Machine-learning estimates, not calculations

wurtzite ZnO (P63mc), extra, interstitial Cr atom beside Hf at a Zn site | ML-estimated HSE06 (remark: shallow levels aren't counted) | +3/+2 transition level relative to the CBM (downward): 1.34 eV
alpha-quartz SiO2, 1NN complex of Y occupying one Si site with the C_Si substitutional defect | estimated HSE06 (remark: shallow levels aren't counted) | +2/+1 thermodynamic level below the CBM: 7.71 eV
monoclinic HfO2, F on O's site next to interstitial Cu | ML-HSE06 (remark: shallow levels aren't counted) | transition level below conduction band (+3/+2): 3.62 eV